Surrogate-model predictions for materials that may not exist:

hexagonal hydrogen peroxide (H₂O₂) (space group P6₃/mmc) was studied in ML-r2SCANh, where its optical permittivity ε_opt equals 2.39.
monoclinic HoSbSe₃ (space group P2₁/m) was studied in ML-r2SCAN and r2SCAN+rVV10, where its optical permittivity ε_opt equals 9.3.
Within ML-HSE06, on the structure from r2SCAN+U+rVV10, orthorhombic CaCu₂O₃ (space group Pmmn) is found to have an optical permittivity ε_opt of 4.55.
orthorhombic Ca₆RuN₅ (space group Cmcm) was studied in ML-r2SCAN and HSE06, where its optical permittivity ε_opt equals 5.59.
Within ML-HSE06 hybrid DFT, monoclinic Mg₂MoO₄(SO₃) (space group P2₁) is found to have an optical permittivity ε_opt of 2.70.
Within ML-r2SCAN meta-GGA, cubic Sr₇PbO₈ (space group Fm3̄m) is found to have a clamped-ion permittivity ε∞ computed with the r2SCAN functional of 4.00.
C15H13BrN2 (space group P-1) was studied in ML-HSE06 hybrid DFT, where its optical permittivity ε_opt equals 3.05.
Within ML-r2SCAN+U+rVV10 and HSE06, trigonal MnSe₂O₆F₂ (space group P3̄) is found to have an optical permittivity ε_opt of 2.80.
La2CoTiO6 (space group P21/c) was studied in ML-HSE06 hybrid DFT, where its optical permittivity ε_opt equals 4.87.
Within ML-PBEsol+U, LaInO3 (space group R3m) is found to have an optical permittivity ε_opt of 4.74.
orthorhombic magnesium telluromolybdate (MgMoTeO₆) (space group P2₁2₁2) was studied in ML-HSE06 hybrid DFT, where its optical permittivity ε_opt equals 4.05.
tetragonal Sc₉GaAu₄O₂₁ (space group P4̄2₁c) was studied in ML-r2SCAN meta-GGA, where its clamped-ion permittivity ε∞ computed with the r2SCAN functional equals 5.25.
Within ML-HSE06 hybrid DFT, melilite-type Sr₂ZnGe₂O₇ is found to have an optical permittivity ε_opt of 2.92.
Within ML-r2SCAN+U and HSE06, orthorhombic NbCu₄H₁₆N₃F₁₂ (space group Pnnm) is found to have an optical permittivity ε_opt of 2.44.
orthorhombic SrCa₂Al₆O₁₂ (space group Pna2₁) was studied in ML-r2SCAN meta-GGA, where its optical permittivity ε_opt equals 2.78.
Within ML-r2SCAN meta-GGA, PrSiBO5 (space group P3121) is found to have a clamped-ion permittivity ε∞ computed with the r2SCAN functional of 3.27.